crystal & space group & system & method & remark & transition level ε(0/−) measured from the VBM [eV] \\
\hline
zinc silicate & Pnma, no. 62 & zinc-site scandium & ML-r²SCAN with HSE06 band edges & further charges may be stable & 4.90 \\